Surrogate-model predictions

Q: What does ML-predicted HSE06 give for the 1NN complex of interstitial Mn with Mn at an interstitial site in Si-I?
A: The binding energy associated with Mn_i(0) + Mn_i(+1) → Mn_i–Mn_i(+1) is 1.04 eV.